Machine-learning estimates, not calculations

| compound | theory | remark | work of separation [J/m²] |
|---|---|---|---|
| R-3c Al2O3(0001) on a P-4m2 AlInAs2(100) [zincblende (110)] substrate | estimated r2SCAN+rVV10 | - | 0.85 |
| P6/mmm BaAg5(0001) on R-3c AlF3(10-11) | estimated r2SCAN+rVV10 | this method failed a lab check: work of separation | 0.67 |